ML-r2SCAN meta-GGA predicts that the (100) surface plane of Al$_{4}$AgCa (space group #63) has a work function of 4.01 eV.